Ga<sub>34</sub>Cu<sub>10</sub>Ta<sub>7</sub> (#65) was studied in ML-r²SCAN, where its plasma frequency equals 2.86 eV.
Within ML-r2SCAN+rVV10 with HSE06 band edges, Fm-3m Li2S(110) on R-3c LaAlO3(10-14) is found to have a ΔE<sub>v</sub> (Li<sub>2</sub>S relative to LaAlO<sub>3</sub>) of 1.62 eV.
A Be dopant on a B site in Na<sub>2</sub>RbBO<sub>3</sub> (#59) was studied in ML-HSE (remark: further charges may be stable), where its acceptor level (-1/0) above E<sub>v</sub> equals 1.50 eV.
Within an ML model of the study of adsorption in HSE06+D4 (starting from r2SCAN's structures), a Ni<sub>5</sub>ScSi<sub>3</sub>(100) slab (#62) is found to have a HSE06-D4 E<sub>ad</sub> of N of -1.14 eV.
Within ML-r2SCAN+U+rVV10, Co<sub>2</sub>ZnCdF<sub>8</sub> (#41) is found to have a ΔE<sub>f</sub> of -2.39 eV/atom.
bcc Cr (110)/rutile-type RuO<sub>2</sub> (110) was studied in ML-r2SCAN+rVV10 (remark: this method failed a lab check), where its work of separation equals 4.23 J/m2.
Li2CoNi (C2/m) was studied in ML-r²SCAN, where its ΔE<sub>f</sub> equals 0.10 eV/atom.
Within ML-r²SCAN, ScPt2Ag (P4/mmm) is found to have a plasma frequency of 3.27 eV.
Within ML-r2SCAN with HSE06's shift, Ta<sub>0.9</sub>Zr<sub>0.1</sub>O<sub>x</sub>N<sub>y</sub> glass (N/(N+O) = 0.35) (remark: a learned potential made the glass; this method failed a lab check) is found to have an estimated Tauc gap of 3.36 eV.
Within ML-r²SCAN, N-doped Cu at 400 K is found to have an intergranular segregation free energy of -0.68 eV.
Within ML-HSE, Mo<sub>3</sub>Ga<sub>6</sub>Y<sub>3</sub>ClO<sub>22</sub> (#5) is found to have an ε<sub>inf</sub> of 3.83.
VBO<sub>4</sub> (#82) was studied in ML-G0W0 with spin-orbit coupling, where its estimated energy band gap equals 5.49 eV.
Within ML-HSE06 + spin-orbit coupling, In0.75Ga0.25As/Al0.1875Ga0.8125As0.75P0.25 on GaSb(001) (remark: this method failed a lab check) is found to have a ΔE<sub>c</sub> (Al<sub>0.1875</sub>Ga<sub>0.8125</sub>As<sub>0.75</sub>P<sub>0.25</sub> relative to In<sub>0.75</sub>Ga<sub>0.25</sub>As) of 0.44 eV.
Within ML-GGA-PBEsol, an Y<sub>2</sub>C<sub>3</sub>Sb(011) slab (#14) is found to have a workfunction of 3.46 eV.
Within ML-r2SCAN+rVV10 with HSE06 band edges, a film of monoclinic Ta<sub>2</sub>Te<sub>3</sub> (20-1) on monoclinic BiS<sub>2</sub> (10-1) (remark: this method failed a lab check) is found to have an electron injection barrier of 0.71 eV.
Sn<sub>3</sub>Sr<sub>5</sub> (#140) was studied in ML-r²SCAN, where its ΔE<sub>f</sub> equals -0.76 eV/atom.
Y<sub>5</sub>O<sub>4</sub>F<sub>7</sub> (#41) was studied in ML-r²SCAN, where its ΔE<sub>f</sub> equals -3.92 eV/atom.
CoN2F4 (C2/m) was studied in ML-r2SCAN+U+rVV10 and HSE06, where its total (electronic + ionic) dielectric constant equals 3.90.
the largely disordered AlHf/a-HfO<sub>2</sub> interface was studied in ML-r²SCAN (remark: a learned potential made the glass), where its unrelaxed work of adhesion equals 3.21 J/m2.
A Ta vacancy in BiRuTa (#55) was studied in ML-HSE (remark: further charges may be stable), where its donor level (0/+1) above E<sub>v</sub> equals 0.48 eV.
Al<sub>3</sub>CoMo<sub>2</sub> (#194) was studied in ML-r²SCAN, where its ΔE<sub>f</sub> equals -0.32 eV/atom.
Within ML-r²SCAN, InGaP<sub>2</sub> (001) with a ScCu<sub>2</sub>Ga overlayer is found to have an areal energy density of the interface of -0.22 J/m2.
a Ga<sub>2</sub>LaGe(001) slab (#123) was studied in ML-RPBE, where its RPBE-calculated sulfur adsorption energy ΔE_S* equals -1.35 eV.
PdIrLa<sub>2</sub> (#164) was studied in ML-r²SCAN, where its compression modulus equals 82 GPa.